Task: estimate the ML-r²SCAN result for orthorhombic Nb₁₂CrAl₃ (Pmmm, No. 47).
Answer: (ρλ)_max (worst transport axis) 19 ×10⁻¹⁶ Ω m²

Q: What does ML-r²SCAN give for orthorhombic Zr₅TiPt₆ (Amm2, No. 38)?
A: The (ρλ)_max (worst transport axis) is 30 ×10⁻¹⁶ Ω m².

Q: What does ML-r²SCAN give for tetragonal CaCoIrSi₂ (I4̄m2, No. 119)?
A: The (ρλ)_max (worst transport axis) is 20 ×10⁻¹⁶ Ω m².

Task: estimate the ML-r2SCAN+rVV10 result for monoclinic FePt₂Se₆ (C2/m, No. 12).
Answer: (ρλ)_max (worst transport axis) 137 ×10⁻¹⁶ Ω m²

Task: estimate the ML-r²SCAN result for hexagonal Zr₅Cd (P6̄2m, No. 189).
Answer: (ρλ)_max (worst transport axis) 24 ×10⁻¹⁶ Ω m²

Q: What does ML-r²SCAN give for orthorhombic CaYRh₂Ga (Imm2, No. 44)?
A: The (ρλ)_max (worst transport axis) is 23 ×10⁻¹⁶ Ω m².

Task: estimate the ML-r²SCAN result for CaRh2PdSn4 (R-3m).
Answer: (ρλ)_max (worst transport axis) 45 ×10⁻¹⁶ Ω m²

Q: What does ML-r²SCAN give for NbPd4Cu (C2/m)?
A: The (ρλ)_max (worst transport axis) is 19 ×10⁻¹⁶ Ω m².